Q: What does ML-r2SCAN with hybrid band edges give for amorphous AlGaO3 on Ge (remark: a learned potential made the glass; this method failed a lab check)?
A: The conduction-edge offset (barrier for electrons) is 1.29 eV.

Task: estimate the ML-r²SCAN result for a Sc contact to GaAs(110).
Answer: interfacial energy γ -3.14 J/m^2

Q: What does ML-r²SCAN give for SrCeGe<sub>2</sub>O<sub>7</sub> (No. 33)?
A: The G is 38.7 GPa.

Q: What does ML-r²SCAN give for the Mg<sub>3</sub>Re/HfO<sub>2</sub> interface (remark: a learned potential made the glass)?
A: The unrelaxed interfacial separation energy per unit area is 1.97 J/m^2.

Task: estimate the ML-r2SCAN+rVV10 with HSE06 band edges result for a Te atom occupying a Bi lattice site in BiOCl (No. 129) (remark: further charges may be stable).
Answer: (+/0) thermodynamic transition level above the valence band edge 2.94 eV

Q: What does ML-r2SCAN+rVV10 give for a-SiO<sub>2</sub>-HfO<sub>2</sub>-Y<sub>2</sub>O<sub>3</sub> (molar ratio 74.2:22.7:3.1) (remark: a learned potential made the glass)?
A: The formation energy is -3.16 eV/atom.

Task: estimate the ML-r2SCAN with HSE06's shift result for amorphous Pt81B19 oxynitride with 30% N (remark: a learned potential made the glass; this method failed a lab check).
Answer: predicted E<sub>g</sub> (Tauc) 2.96 eV

Q: What does ML-r²SCAN give for amorphous As56Mg31Al13 oxide (remark: a learned potential made the glass)?
A: The formation energy is -2.38 eV/atom.

Q: What does ML-r²SCAN give for Ni3Pd4 (P6/m)?
A: The bulk modulus B is 183 GPa.

Q: What does ML-r²SCAN give for LaSbS<sub>4</sub>(11-1) surface (No. 14)?
A: The ionization potential (IP) is 6.08 eV.

Q: What does ML-HSE give for a Sn atom occupying a Sb lattice site in ZrRhSb (No. 216) (remark: further charges may be stable)?
A: The (0/-) thermodynamic transition level above the valence band edge is 0.02 eV.

Q: What does ML-r2SCAN with HSE06 band edges give for a F atom occupying a S lattice site in CuInSiS<sub>4</sub> (No. 82) (remark: further charges may be stable)?
A: The (+/0) thermodynamic transition level above the valence band edge is 1.73 eV.

Task: estimate the ML-HSE result for interstitial H in GeTa<sub>2</sub>O<sub>6</sub> (No. 10) (remark: further charges may be stable).
Answer: (+/0) thermodynamic transition level above the valence band edge 2.66 eV

Task: estimate the ML-DD-RSH-CAM result for an O vacancy defect in MgWO<sub>4</sub> (No. 12) (remark: further charges may be stable).
Answer: (+/0) thermodynamic transition level above the valence band edge 4.94 eV

Task: estimate the ML-r2SCAN+rVV10 result for amorphous Sn62Al21La17 oxide (remark: a learned potential made the glass).
Answer: formation energy -2.36 eV/atom

Task: estimate the ML-r²SCAN result for a HfB<sub>2</sub> contact to AlGaSb<sub>2</sub>(001).
Answer: interfacial energy γ 2.14 J/m^2

Q: What does ML-r2SCAN+rVV10 give for Ag(001) on B-ended W2B(001) (CuAl2 structure) (remark: this method failed a lab check)?
A: The work of separation W<sub>sep</sub> is 2.39 J/m^2.

Q: What does ML-r²SCAN give for ScAlSiO<sub>5</sub> (No. 51)?
A: The static relative permittivity is 9.5.

Q: What does ML-r2SCAN with HSE06's shift give for amorphous Hf69B13Zr9P9 oxide (remark: a learned potential made the glass; this method failed a lab check)?
A: The predicted E<sub>g</sub> (Tauc) is 5.54 eV.

Task: estimate the ML-r2SCAN with HSE06 band edges result for a Rh<sub>2</sub>Sb contact to Si(110) (remark: this method failed a lab check).
Answer: electron Schottky barrier 0.60 eV

Task: estimate the ML-r²SCAN result for Mg<sub>2</sub>VGe<sub>6</sub> (No. 63).
Answer: ρ(300 K) 52 uOhm cm

Task: estimate the ML-r2SCAN+rVV10 on a learned potential's paths result for Se migration by the interstitial mechanism in Al15Tl3Zn5GaSe24 (P21) (path: the easiest).
Answer: migration barrier E<sub>m</sub> 0.85 eV

Task: estimate the ML-HSE06 with spin–orbit coupling result for the In<sub>0.125</sub>Ga<sub>0.875</sub>As<sub>0.0625</sub>Sb<sub>0.9375</sub>/Al<sub>0.625</sub>Ga<sub>0.375</sub>Sb heterojunction (substrate: GaSb(110)) (remark: this method failed a lab check).
Answer: band offset CBM(Al<sub>0.625</sub>Ga<sub>0.375</sub>Sb) − CBM(In<sub>0.125</sub>Ga<sub>0.875</sub>As<sub>0.0625</sub>Sb<sub>0.9375</sub>) 0.57 eV

Q: What does ML-DD-RSH-CAM give for perovskite ScRhO<sub>3</sub>?
A: The predicted E<sub>gap</sub> is 3.34 eV.